Estimates from a network trained on simulations for materials that may not exist (not simulated directly)

We ran ML-r2SCAN on a neutral vacant Ge site (Va_{Ge}) in Ge3LaNi (space group I4mm) (in the germanium-rich limit) and found that its formation energy is 0.97 eV. We ran ML-r2SCAN on a neutral vacant Mo site (Va_{Mo}) in AgInMoO5 (space group C2/c) (in the molybdenum-rich limit) and found that its formation energy is 11.43 eV. When a neutral Mg vacancy in MgZr2 (space group P6/mmm) (Mg-rich) is calculated with ML-r2SCAN, the formation energy is 1.88 eV. When a neutral La vacancy in LaOC (space group Cmce) (La-rich) is calculated with ML-r2SCAN, the formation energy is 9.36 eV. We ran ML-r2SCAN on a neutral O vacancy in SnSiO4 (space group P21/c) (O-rich) and found that its formation energy is 4.54 eV. We ran ML-r2SCAN+rVV10 on a neutral vacant Si site (Va_{Si}) in CaFeSi (space group P4/nmm) (in the silicon-rich limit) and found that its formation energy is 3.15 eV. We ran ML-r2SCAN on a neutral O vacancy in ScTaO4 (space group P2/c) (O-rich) and found that its formation energy is 6.62 eV. When a neutral Br vacancy in Ca(NH3)2Br2 (space group C2/m) (Br-rich) is calculated with ML-r2SCAN, the formation energy is 3.93 eV.